Estimates, from a fitted model

Columns: ML-estimated modulus of compression [GPa]; ML-estimated Debye temperature [K]; ML-estimated volume per atom [Å³ per atom]
NbH (niobium hydride) | 175 441 10.2
Zn0.03Cd0.97S (zinc cadmium sulfide) | 61 218 25
NbAl1.84Cu0.16 intermetallic | 143 500 16.0
Mn0.02Mo0.7Nb0.3Se2 (manganese molybdenum niobium selenide) | 49.3 241 20
F4NaNiSYb | 65 325 13.9
La4Ti6Cu9O12 (lanthanum titanium copper oxide) | 123 366 13.1
Cl4S | 7.4 151 28
Al2Si0.935O5.5F0.5H0.408 | 166 811 9.5
Zr13Se24 (zirconium selenide) | 35.8 221 25
CrO6TeY | 158 520 12.2
Zn0.96Cu0.0297K0.0003Ba0.01CO3 | 122 523 9.6
CaGd2B2H14 | 49.9 433 9.4
NiReF9 (nickel rhenium fluoride) | 19.7 234 13.4
Yb0.97Sc0.03 intermetallic | 17.1 115 41
Zn0.74Fe0.054Ni0.126Mg0.08Al1.99O4 | 211 755 9.5
Be0.06Cd0.94Te (beryllium cadmium telluride) | 42.9 163 33
As8Cd3Gd2Sn3 | 62 217 26
CsO6Si2V | 74 427 14.3
Pd3Pt intermetallic | 219 268 14.8
TaN0.4635C0.4635 | 354 491 10.8
Ba8Cu2.9GaGe42.1 (barium copper gallium germanide) | 54 259 24
cubic CrVAl intermetallic (No. 225) | 144 525 13.6
tetragonal NaMnTe2 (sodium manganese telluride) (No. 119) | 25.5 155 28
Zr2In0.95Al0.05C (zirconium indium aluminum carbide) | 129 422 18.0
Y6IrTe2 | 64 217 27
Ru0.97Sb1.4In0.6 | 112 270 21
Y2Ir2S7 (Fd-3m) | 109 314 18.9
cubic Zn1.92Ti1.04O3.95S0.05 (No. 227) | 163 516 10.8
SrTe3 (strontium telluride) | 29.5 179 33
HfAlAu intermetallic | 146 291 17.7
Yb2Co2TeO9 | 162 429 11.3
Bi2O7 (bismuth oxide) | 52 258 14.3